Estimated by a model fitted to DFT

ML-predicted r²SCAN+rVV10 predicts that the hexagonal Ti5Si3(10-10)/cubic Tm2O3(110) interface (remark: this method failed a lab check: work of separation) has a work of interfacial separation of 2.95 J m⁻².